# Machine-learning estimates for known or invented materials (not simulated directly)

Formula & Theory & Remark & φBn [eV] \\
\hline
P6/mmm YSi2(10-11) on Pmn21 Te2SO7(010) & ML-r2SCAN+rVV10 with HSE06 band edges & this method failed a lab check & 0.85 \\
TiN(100) on MgCl2(0001) & ML-r2SCAN+rVV10 with HSE06 band edges & this method failed a lab check & 0.57 \\